These calculated values have been blurred a little, so none is exact.

If approximate r2SCAN is used for diffusion of the $\mathrm{Se_{As}}$-$\mathrm{V_{As}}$ complex in zinc-blende gallium arsenide (doubly positive) (remark: The guest and the vacancy have formal charges of one sign, so they may repel, and be kept together only by the definition), the resulting top of the highest hop in which the guest moves is 1.83 eV.
The transition level below conduction band (+1/0) for Al on Si's site next to interstitial K in α-quartz SiO2 (P3221), according to approximate HSE06, is about 7.51 eV.
Our approximate r2SCAN+rVV10 estimate of the work of separation for Im$\bar{3}$m tantalum (100)/Fm$\bar{3}$m praseodymium dihydride (111) is 2.29 J/m².
The approximate HSE06 prediction for the migration barrier (along [0 0 1]) of copper interstitial migration in zircon-type ZrSiO$_4$ (singly positive) is 0.1 eV.
With approximate r2SCAN, the vacancy formation energy for diffusion of the $\mathrm{Al_{Ti}}$-$\mathrm{V_{Ti}}$ complex in hcp titanium is 2.55 eV.
The approximate HSE06 number for the binding energy (positive if they attract) (between neutral defects) of a defect pair of silicon-site boron and silicon-site arsenic (BSi–AsSi) in zinc-blende SiGe (alloy with ordered site occupancy) (remark: As_Si–B_Si(0) can rearrange into a lower defect; B_Si(-1) can rearrange into a lower defect) is 1.59 eV.
